Crystal & Functional & Remark & Threshold shift [V] \\
\hline
a-SiO$_{2}$/(P,Nb)O$_{x}$/a-HfO$_{2}$ (P:Nb = 75:25 in the interlayer) & ML-r2SCAN & a learned potential made the glass; this method failed a lab check; the HfO2 is largely crystalline & -0.47 \\
a-SiO$_{2}$/(Te,Rb)O$_{x}$/a-HfO$_{2}$ (Te:Rb = 75:25 in the interlayer) & ML-r2SCAN & a learned potential made the glass; this method failed a lab check; the HfO2 is largely crystalline & -1.24 \\